Calculated results with some random noise added

A nearest-neighbor pair of a Li_i interstitial and a Sr_Hf substitution in monoclinic HfO2 was studied in approximate HSE06 (remark: the host may rearrange around Sr_Hf–Li_i(+1)), where its +1/-1 ionization level above the VBM equals 1.28 eV.